# Surrogate-model predictions for known or invented materials

With ML-r2SCAN with HSE06's shift, we obtain for amorphous Lu57Ta29W14 oxide (remark: a learned potential made the glass; this method failed a lab check) a predicted Tauc gap of 4.43 eV. With ML-r2SCAN with HSE06's shift, we obtain for amorphous Se57Sc32La11 oxide (remark: a learned potential made the glass; this method failed a lab check) a predicted Tauc gap of 4.86 eV.